Neural-network predictions for materials that may not exist (not first-principles results):

ML-r2SCAN+rVV10 run on interface between Cd(0001) and WC-ended W2C(110) (remark: this method failed a lab check) finished: W_sep = 2.13 J/m2
ML-r2SCAN+rVV10 run on RuAl(110) on Ta-ended TaN(10−12) (tungsten carbide structure) (remark: this method failed a lab check) finished: W_sep = 4.29 J/m2
ML-r2SCAN+rVV10 run on interface between RuAl(110) and MgF2(101) (remark: this method failed a lab check) finished: W_sep = 0.57 J/m2
ML-r2SCAN+rVV10 run on interface between In(101) and SnO2(100) (remark: this method failed a lab check) finished: W_sep = 0.90 J/m2
ML-r2SCAN+rVV10 run on interface between Zn(0001) and brookite-type TiO2(110) (remark: this method failed a lab check) finished: W_sep = 0.60 J/m2
ML-r2SCAN+rVV10 run on interface between Ag(001) and Mo2N(001) (remark: this method failed a lab check) finished: W_sep = 2.27 J/m2
ML-r2SCAN+rVV10 run on interface between Pd(001) and TiAl-ended Ti3AlN(001) (remark: this method failed a lab check) finished: W_sep = 4.93 J/m2
ML-r2SCAN+rVV10 run on interface between Pd(111) and ZrN(001) (remark: this method failed a lab check) finished: W_sep = 3.58 J/m2
ML-r2SCAN+rVV10 run on interface between Y(0001) and GaN(10−10) (remark: this method failed a lab check) finished: W_sep = 3.00 J/m2
ML-r2SCAN+rVV10 run on interface between CuZn(110) and MoB(110) (remark: this method failed a lab check) finished: W_sep = 3.11 J/m2
ML-r2SCAN+rVV10 run on CuAu(101) on Al2SiO5(101) (andalusite structure) (remark: this method failed a lab check) finished: W_sep = 0.66 J/m2
ML-r2SCAN+rVV10 run on interface between Al3Sc(111) and Ta-ended tungsten carbide-type TaN(10−12) (remark: this method failed a lab check) finished: W_sep = 3.24 J/m2
ML-r2SCAN+rVV10 run on interface between Sc(0001) and IrSi(011) (remark: this method failed a lab check) finished: W_sep = 4.23 J/m2
ML-r2SCAN+rVV10 run on interface between Zn(0001) and NaCl(001) (remark: this method failed a lab check) finished: W_sep = 0.29 J/m2
ML-r2SCAN+rVV10 run on interface between In(101) and rutile-type GeO2(110) (remark: this method failed a lab check) finished: W_sep = 1.02 J/m2
ML-r2SCAN+rVV10 run on Au(111) on Y2Si2O7(111) (thortveitite structure) (remark: this method failed a lab check) finished: W_sep = 0.64 J/m2
ML-r2SCAN+rVV10 run on interface between Ca(111) and TaSi2(11−21) (remark: this method failed a lab check) finished: W_sep = 2.13 J/m2
ML-r2SCAN+rVV10 run on interface between Li(110) and TaC(110) (remark: this method failed a lab check) finished: W_sep = 3.02 J/m2
ML-r2SCAN+rVV10 run on interface between Pb(111) and WB(112) (remark: this method failed a lab check) finished: W_sep = 1.53 J/m2
ML-r2SCAN+rVV10 run on interface between Cu(001) and TiAl-ended Ti3AlC(111) (remark: this method failed a lab check) finished: W_sep = 4.09 J/m2
ML-r2SCAN+rVV10 run on interface between Pd(001) and β-gallia-type Al2O3(100) (remark: this method failed a lab check) finished: W_sep = 0.84 J/m2
ML-r2SCAN+rVV10 run on interface between Tl(0001) and ThO2(110) (remark: this method failed a lab check) finished: W_sep = 0.66 J/m2
ML-r2SCAN+rVV10 run on interface between Re(0001) and O-ended PtCoO2(0001) (remark: this method failed a lab check) finished: W_sep = 3.94 J/m2
ML-r2SCAN+rVV10 run on Fe(110) on SiC(11−20) (4H structure) (remark: this method failed a lab check) finished: W_sep = 3.51 J/m2